# Estimates from a network trained on simulations for real and hypothetical materials (not simulated directly)

At the ML-r²SCAN, quasi-harmonic to first order level, MgTiN2 (I4_1/acd) shows a r²SCAN orientation-averaged coefficient of linear thermal expansion at 300 K of 10.0 ppm/K.

At the ML-r²SCAN+rVV10 level, MgGeBr4 (Pmmn) shows an electron effective mass of 0.54 m₀.

According to ML-r²SCAN+rVV10 with HSE06 band edges, trigonal SrZn2As2(10-11) with a rhombohedral KPrO2(0001) overlayer (remark: 4f levels left out) has a valence band offset of KPrO2 with respect to SrZn2As2 of -0.17 eV.

According to ML-r²SCAN with hybrid band edges, amorphous Zr0.9B0.1O1.95/GaN (remark: a learned potential made the glass; this method failed a lab check) has an electron barrier height of 1.45 eV.

According to ML-r2SCAN meta-GGA, crystalline Re3Au on amorphous Al2O3 with 7 O/nm² between them (remark: a learned potential made the glass) has an unrelaxed work of separation of 1.55 J m-2.

According to ML-r2SCAN meta-GGA, CsCuCoF6 (C2/c) has an electron effective mass of 29 m₀.

According to ML-r2SCAN meta-GGA, a (010) slab of LiBi3O4I2 (Amm2) (from the bulk band edges) has an ionization potential (IP) of 6.30 eV.

According to an ML model of a dielectric-dependent hybrid with spin–orbit coupling, the β-Al1.25In0.25Ga0.5O3–β-AlxIn1−xGaS3 (x = 0.75) heterointerface (substrate: β-Al1.5In0.25Ga0.25O3(−201)) (remark: this method failed a lab check) has a valence band offset of β-Al1.25In0.25Ga0.5O3 with respect to β-Al0.75In0.25GaS3 of -0.04 eV.